| Crystal | Symmetry | System | Method | Remark | Result |
|---|---|---|---|---|---|
| SnO₂ (110)–La (001) interface | - | - | ML-r2SCAN+rVV10 | this method failed a lab check | separation work 3.71 J m⁻² |
| K0.5Ag0.5NbO3/NaSbO3 on LaAlO3(001) | - | - | an ML model of a dielectric-dependent hybrid + spin-orbit coupling | this method failed a lab check | valence band step from the second layer to the first layer 1.75 eV |
| GdMgSc₂TiO₈ | #194 | - | ML-r2SCAN+U | without LO-TO splitting | highest-frequency Γ mode without LO–TO splitting 780 cm-1 |
| amorphous 53.8SiO₂-29.2BaO-9.4Nb₂O₅-7.6B₂O₃ (mol%) | - | - | ML-r2SCAN+rVV10 | a learned potential made the glass | formation energy -3.01 eV/atom |
| lutetium hafnium indium oxide (Lu₇Hf₆InO₂₃) | #9 | - | ML-DFT-r2SCAN | - | compression modulus 158 GPa |
| Sr impurity in Pt at T = 800 K | - | - | ML-DFT-r2SCAN | - | Gibbs free energy of grain boundary segregation -1.46 eV |
| La3Zr5Ga3Sn2 | P-4m2 | Sn and La on each other's sites, charge: 0 | ML-DFT-r2SCAN | - | formation energy of a pair of neighbouring anti-site defects 2.06 eV |
| Ba impurity in Cu at T = 850 K | - | - | ML-DFT-r2SCAN | - | Gibbs free energy of grain boundary segregation -2.26 eV |